Estimated by a model fitted to DFT

Formula  Functional  Work of separation [J/m²]
P21212 Pd7Se4(110)/P63/mmc Mo2GaC(0001) stack  estimated r²SCAN+rVV10  3.79